{"compound": "bilayer GaCl3", "method": "ML-r²SCAN+rVV10", "remark": "this method failed a lab check", "separation energy per unit area [J/m²]": 0.16}
{"compound": "bilayer of CdBi₂Te₄", "method": "ML-r²SCAN+rVV10", "remark": "this method failed a lab check", "separation energy per unit area [J/m²]": 0.31}
{"compound": "bilayer SnAs", "method": "ML-r²SCAN+rVV10", "remark": "this method failed a lab check", "separation energy per unit area [J/m²]": 0.36}
{"compound": "bilayer TaNiTe2", "method": "ML-r²SCAN+rVV10", "remark": "this method failed a lab check", "separation energy per unit area [J/m²]": 0.37}
{"compound": "bilayer of TiTe₅", "method": "ML-r²SCAN+rVV10", "remark": "this method failed a lab check", "separation energy per unit area [J/m²]": 0.29}
{"compound": "bilayer of SiSb", "method": "ML-r²SCAN+rVV10", "remark": "this method failed a lab check", "separation energy per unit area [J/m²]": 0.28}
{"compound": "bilayer of CrIn₂Se₄", "method": "ML-r²SCAN+rVV10", "remark": "this method failed a lab check", "separation energy per unit area [J/m²]": 0.29}
{"compound": "bilayer CoTe2", "method": "ML-r²SCAN+rVV10", "remark": "this method failed a lab check", "separation energy per unit area [J/m²]": 0.79}